Surrogate-model predictions

{"formula": "rhombohedral LaAlO3", "case": "interstitial N beside In in place of one La atom", "xc": "estimated HSE06", "binding energy (positive if they attract) (Fermi level at the valence band's top) [eV]": 0.89}
{"formula": "InGaZnO4", "sg": "P2/m", "case": "Al_In substitution paired with Si in place of one Ga atom, an ordered alloy", "xc": "ML-HSE06", "binding energy associated with Al_In(0) + Si_Ga(+1) → Al_In–Si_Ga(+1) [eV]": 0.02}
{"formula": "β-Ga2O3", "case": "complex of the H interstitial and one Cu atom in place of a host Ga atom at nearest-neighbour separation", "xc": "surrogate HSE06", "complex binding energy for total charge +1 [eV]": 0.5}
{"formula": "silicon", "case": "nearest-neighbor pair of a Li_i interstitial and an extra, interstitial iron atom", "xc": "estimated HSE06", "charge-conserving binding energy for Fe_i(0) + Li_i(+1) → Fe_i–Li_i(+1) [eV]": 0.17}
{"formula": "monoclinic HfO2", "sg": "P21/c", "case": "Li at an interstitial site adjacent to the F-on-O substitution", "xc": "surrogate HSE06", "binding energy (Fermi level at the host's own trapped hole's level) [eV]": -0.19}
{"formula": "wurtzite GaN", "case": "first-neighbour pair formed by Ta on the Ga sublattice and the P_N substitutional defect", "xc": "ML-estimated HSE06", "binding energy (positive if they attract) (P_N(0) + Ta_Ga(0) → P_N–Ta_Ga(0)) [eV]": 0.33}
{"formula": "quartz (SiO2)", "sg": "P3221", "case": "nearest-neighbor pair of Zr substituting for Si and Zn replacing a Si atom", "xc": "estimated HSE06", "stabilization energy of the pair in Zn_Si(+1) + Zr_Si(0) → Zn_Si–Zr_Si(+1) [eV]": 0.58}
{"formula": "HfSiO4", "sg": "I41/amd", "case": "Sb on Si's site next to Ti on Hf's site", "xc": "ML-predicted HSE06", "binding energy of the complex formed via Sb_Si(+1) + Ti_Hf(-1) → Sb_Si–Ti_Hf(0) [eV]": 0.71}
{"formula": "Hf0.5Zr0.5O2 in hafnia's polar orthorhombic form, with Hf and Zr in alternate (001) planes", "case": "Re-on-Zr substitution in the first coordination shell of the C-on-O substitution", "xc": "estimated HSE06", "binding energy (positive if they attract) (Fermi level at the host's own trapped hole's level) [eV]": -3.27}
{"formula": "beta-Si3N4", "sg": "P63/m", "case": "single Mg atom replacing Si adjacent to a single Y atom replacing Si", "xc": "ML-estimated HSE06", "binding energy for all-neutral constituents [eV]": 1.19}
{"formula": "CuAu-type InGaAs2", "case": "Te-on-As substitution and Hf at a site normally held by Ga side by side, an ordered alloy", "xc": "surrogate HSE06", "binding energy (positive if they attract) (Hf_Ga(+1) + Te_As(+1) → Hf_Ga–Te_As(+2)) [eV]": -0.34}
{"formula": "zinc-blende CdTe", "case": "1NN complex of an empty Cd lattice site with Cu at an interstitial site", "xc": "surrogate HSE06", "binding energy, neutral complex from neutral partners [eV]": 1.54}